Output of a DFT surrogate for known or invented materials.

| formula | symmetry | functional | mean acoustic wave velocity [km s⁻¹] |
|---|---|---|---|
| Sr2ZnHfS5 | Iba2 | ML-r2SCAN+rVV10 | 2.85 |